Surrogate-model predictions

When a cubic VIr3 (100)/tetragonal Bi2O2Se (101) junction is calculated with ML-estimated r2SCAN+rVV10 (remark: this method failed a lab check: work of separation), the work of separation W_sep is 2.63 J m⁻².
We ran ML-estimated r2SCAN+rVV10 on an orthorhombic Mo2C (010)/cubic ZrW2 (111) junction and found that its work of separation W_sep is 5.37 J m⁻².
When a cubic ScS (100)/cubic Pt (110) junction is calculated with ML-estimated r2SCAN+rVV10, the work of separation W_sep is 3.27 J m⁻².
When a tetragonal CaGeN2 (001)/cubic ScAuSn (110) junction is calculated with ML-estimated r2SCAN+rVV10, the work of separation W_sep is 2.05 J m⁻².
We ran ML-estimated r2SCAN+rVV10 on a hexagonal Nb3S4 (11-20)/tetragonal TiAl3 (112) junction and found that its work of separation W_sep is 1.32 J m⁻².
When Pm-3m RuAl(110) on F-43m VFeSb(110) is calculated with ML-estimated r2SCAN+rVV10 (remark: this method failed a lab check: work of separation), the work of separation W_sep is 4.46 J m⁻².
When Pnma NiSi(011) on Pmn21 Cu2CdGeS4(110) is calculated with ML-estimated r2SCAN+rVV10 (remark: this method failed a lab check: work of separation), the work of separation W_sep is 1.18 J m⁻².
We ran ML-estimated r2SCAN+rVV10 on Fm-3m VN(100) on I41md TaAs(001) and found that its work of separation W_sep is 2.99 J m⁻².